Properties predicted by machine learning for known or invented materials:

| formula | method | remark | VBM of CaSnO<sub>3</sub> relative to SrGeO<sub>3</sub> [eV] |
|---|---|---|---|
| CaSnO<sub>3</sub>/SrGeO<sub>3</sub> heterojunction grown on K<sub>0.5</sub>Ag<sub>0.5</sub>TaO<sub>3</sub>(001) | an ML model of a dielectric-dependent hybrid + SOC | this method failed a lab check | -0.90 |